These calculated values have been blurred a little, so none is exact

alpha-Al₂O₃, N–Mg complex (N_O–Mg_Al) | approximate HSE (remark: Mg_Al–N_O(+4) can rearrange into a lower defect; Mg_Al–N_O(+4) may not be converged) | transition level (+4/+3) above Ev: 0.26 eV
α-quartz SiO2 (space group P3221), Sn on Si's site next to Zr on Si's site | approximate HSE (remark: the host may rearrange around Sn_Si–Zr_Si(-1)) | acceptor level (0/−1) above Ev: 6.25 eV
wurtzite GaN (space group No. 186), Mg–F complex (Mg_Ga–F_N) | approximate HSE | transition level (+1/−1) above Ev: 3.09 eV
monoclinic HfO₂, Cu–Al complex (Cuᵢ–Al_Hf) | approximate HSE | donor level (+1/0) above Ev: 2.85 eV